## MgRhSc2 intermetallic (P4/mmm)
ML-r²SCAN results
imaginary dielectric function ε2 (interband only) at 2 eV: 13

## Cu2Au3Mn4 intermetallic (C2/m)
ML-r²SCAN results
imaginary dielectric function ε2 (interband only) at 2 eV: 17

## SrZnF6 (strontium zinc fluoride) (R-3m)
ML-r²SCAN results
imaginary dielectric function ε2 (interband only) at 2 eV: 1.8

## LaYPO (R3m)
ML-r²SCAN results
imaginary dielectric function ε2 (interband only) at 2 eV: 2.3

## Zr4AuC2S (P-6m2)
ML-r²SCAN results
imaginary dielectric function ε2 (interband only) at 2 eV: 12

## PtZnIn4 (P4/mmm)
ML-r²SCAN results
imaginary dielectric function ε2 (interband only) at 2 eV: 24

## Sc8LiMg3S3 (scandium lithium magnesium sulfide) (R-3m)
ML-r²SCAN results
imaginary dielectric function ε2 (interband only) at 2 eV: 13

## Sc4NiIr2 (R-3m)
ML-r²SCAN results
imaginary dielectric function ε2 (interband only) at 2 eV: 16

## YZnCrFeSn3 (P3m1)
ML-r²SCAN results
imaginary dielectric function ε2 (interband only) at 2 eV: 21

## NiPt6Zn intermetallic (P4/mmm)
ML-r²SCAN results
imaginary dielectric function ε2 (interband only) at 2 eV: 24

## Rh2Fe5 (P63/mmc)
ML-r²SCAN results
imaginary dielectric function ε2 (interband only) at 2 eV: 25

## Ba6Ir2Au intermetallic (P-31m)
ML-r²SCAN results
imaginary dielectric function ε2 (interband only) at 2 eV: 9

## CuGa2Si2 (copper gallium silicide) (P2/c)
ML-r²SCAN results
imaginary dielectric function ε2 (interband only) at 2 eV: 29

## SrTi8AlAgAu (R-3m)
ML-r²SCAN results
imaginary dielectric function ε2 (interband only) at 2 eV: 22

## MgAl2Ga (Cmcm)
ML-r²SCAN results
imaginary dielectric function ε2 (interband only) at 2 eV: 41

## V2Nb2Rh3 intermetallic (C2/m)
ML-r²SCAN results
imaginary dielectric function ε2 (interband only) at 2 eV: 35

## LaNbRu intermetallic (P4/nmm)
ML-r²SCAN results
imaginary dielectric function ε2 (interband only) at 2 eV: 24

## Ga2Cu3Si3AgSn3 (I4mm)
ML-r²SCAN results
imaginary dielectric function ε2 (interband only) at 2 eV: 26

## Hf3Si5W3O5 (Amm2)
ML-r²SCAN results
imaginary dielectric function ε2 (interband only) at 2 eV: 14

## LaY2Ni4In2 intermetallic (C2/m)
ML-r²SCAN results
imaginary dielectric function ε2 (interband only) at 2 eV: 17

## ScMnGa4 (F-43m)
ML-r²SCAN results
imaginary dielectric function ε2 (interband only) at 2 eV: 28

## Sc5Mg2NiPd2 (P4/mbm)
ML-r²SCAN results
imaginary dielectric function ε2 (interband only) at 2 eV: 14

## VRh2Pt intermetallic (P4/mmm)
ML-r²SCAN results
imaginary dielectric function ε2 (interband only) at 2 eV: 52

## Zr6TiIn5 intermetallic (P2/m)
ML-r²SCAN results
imaginary dielectric function ε2 (interband only) at 2 eV: 19

## La2Co2Hf3 intermetallic (C2/m)
ML-r²SCAN results
imaginary dielectric function ε2 (interband only) at 2 eV: 24

## La2Pr6InBi4Te3 (Pbam)
ML-r²SCAN+rVV10 results
imaginary dielectric function ε2 (interband only) at 2 eV: 9

## Ho3LuMg2Zn9Ga2 (P2/m)
ML-r²SCAN results
imaginary dielectric function ε2 (interband only) at 2 eV: 24

## ScZr9Pd2 (P4/mmm)
ML-r²SCAN results
imaginary dielectric function ε2 (interband only) at 2 eV: 22

## Mn4Te5As4Ir4 (P-31m)
ML-r²SCAN results
imaginary dielectric function ε2 (interband only) at 2 eV: 16

## CuSiAg2S3O (C2)
ML-r²SCAN+rVV10 results
imaginary dielectric function ε2 (interband only) at 2 eV: 1.2

## TaRhAl2 intermetallic (P4/mmm)
ML-r²SCAN results
imaginary dielectric function ε2 (interband only) at 2 eV: 21

## Sc4ZnTe3 (Cmmm)
ML-r²SCAN+rVV10 results
imaginary dielectric function ε2 (interband only) at 2 eV: 9